Estimates from a network trained on simulations for materials that may not exist:

Within ML-DFT-r2SCAN, Ca3La4O9 (R3) is found to have a largest longitudinal d of 12.7 pC/N.
monoclinic C24H22I6S6 (P21) was studied in ML-r2SCAN+rVV10, where its hydrostatic bulk modulus equals 11 GPa.
orthorhombic Mg4Al3Ag5Pd (Amm2) was studied in ML-DFT-r2SCAN, where its Debye temperature equals 310 K.
tetragonal CdCaF4 (P4/mmm) (at 300 K) was studied in ML-DFT-r2SCAN, where its lattice thermal conductivity equals 5.3 W/(m K).
Within ML-DFT-r2SCAN, tetragonal MgP (P42/mnm) is found to have a birefringence of 0.141.
Within ML-r2SCAN+U, orthorhombic FrCoCrF6 (Imma) is found to have a distance to the next valence band of its spin of 0.052 eV.
Within ML-r2SCAN+U, triclinic CuSiO3 (P-1) is found to have a Poisson ratio of 0.274.
CsKCa2Sb2 (P4mm) was studied in ML-r2SCAN+rVV10 and r2SCAN, where its hole Frohlich coupling equals 4.1.